Machine-learning estimates, not calculations

Task: estimate the surrogate DFT-HSE06 result for tellurium diffusing interstitially in Si3N4 (space group P6_3/m, No. 176) (β-phase, 2- charge state).
Answer: migration barrier 0.34 eV

Task: estimate the ML-DFT-HSE06 result for C on O's site next to P on Zr's site in monoclinic ZrO2 (space group P21/c).
Answer: binding energy for C_O′′ + P_Zr′ → (C_O-P_Zr)′′′ (> 0 is attractive) 0.73 eV

Q: What does ML-DFT-r2SCAN give for Re migration by the vacancy mechanism in AlAs (space group F-43m) (zinc-blende, on Al's site, paired with a vacancy of Al, charge -3)?
A: The migration barrier is 2.21 eV.

Task: estimate the surrogate DFT-HSE06 result for interstitial lithium adjacent to interstitial fluorine in zinc-blende GaSb (space group F-43m, No. 216).
Answer: binding energy for F_i′ + Li_i• → (F_i-Li_i)× (> 0 is attractive) 0.46 eV